All values below are estimates from a machine-learned model of what the named method would give, not calculations or measurements. Some random noise has been added.

Using ML-r2SCAN, we find that the separation energy per unit area (after relaxation, impurity kept on the side that minimizes the energy) for the interface between Cu(111) and Al-ended Nb2AlC(0001) (211 MAX structure) containing F at a dose of 1.1e15 cm^-2 (remark: not checked against measurements) is about 0.2 J/m².
We report the ML-r2SCAN segregation energy (minimum dopant energy over interface sites minus its energy within the semiconductor) for Sb on a host lattice site at the Si(111) face beneath a layer of ErS (relaxed from COD 1527342) (remark: an idealized interface) as about -1.7 eV.
The ML-HSE06 prediction for the neutral-pair binding energy (positive when the pair is more stable than its separate neutral parts) of a pair of adjacent defects in BN (P63/mmc) comprising Re on the B sublattice and Zr at a site normally held by B is about 1.3 eV.
ML-r2SCAN predicts the interfacial segregation energy (energy at the preferred interface site, taking the semiconductor interior as zero) for an extra Mn atom between lattice sites in the interfacial region of WB/Si(110) (remark: an idealized interface) to be -2.51 eV.
For a system consisting of the first-neighbour pair formed by the O_Si substitutional defect and Bi on the Si sublattice in SiGe, ordered as zinc blende (the real alloy is random) (remark: all defects neutral), the ML-HSE06 pair binding energy is about 0.7 eV.
The ML-r2SCAN+rVV10 number for the work of separation (relaxed, with the impurity staying on whichever surface gives the lower energy) of W(110) on WC-ended ζ-Fe2N-type W2C(110) with Al at a dose of 8.8e14 cm^-2 between them (remark: this method has passed no lab check, and failed one on pairs that react) is about 3.6 J/m2.
For the Au(001)/Y2SiO5(-111) (X2 oxyorthosilicate structure) boundary decorated with H at a coverage of 3/4 ML (remark: not checked against measurements), we find the ML-r2SCAN work of separation (relaxed, with the impurity staying on whichever surface gives the lower energy) to be 0.44 J/m2.
[ML-r2SCAN] The segregation energy for the Fe_i defect at the interface of TiSb on Si(001) (remark: an idealized interface) is -2.33 eV.
The ML-r2SCAN+rVV10 value of the film-substrate work of separation (including relaxation, with the impurity remaining on the surface where it is more stable) for the In(101)-on-wurtzite-type ZnO(11-20) interface carrying B impurities at 1.0e15 cm⁻² (remark: this method failed a lab check: a work of adhesion's change between two substrates) is 0.74 J/m².
